Calculated results with some random noise added

o-HfO₂ [Pca2₁], substitutional carbon on the oxygen site paired with substitutional fluorine on the oxygen site / approximate HSE06 hybrid DFT (remark: the host may rearrange around C_O–F_O(+5); C_O–F_O(+5) may not be converged) / (5+/4+) charge transition level above the VBM 1.9 eV